# Surrogate-model predictions for possibly hypothetical materials

HgS/InGaP (In fraction 0.375) heterojunction, strained to GaAs (110) by ML-HSE06+SOC (remark: this method failed a lab check) -> conduction band step from the first layer to the second layer 1.28 eV